Rough figures, taken from calculations and perturbed at random

Formula & Symmetry & Case & Method & Remark & Pairing energy ((S$_{O}$–Cu$_{i}$)$^{+4}$ formed from S$_{O}^{+2}$ + Cu$_{i}^{+2}$, > 0 is attractive) [eV] \\
\hline
monoclinic HfO2 & P21/c & S on O's site next to interstitial Cu & approximate HSE & a level of S_O–Cu_i may be missing & -0.09 \\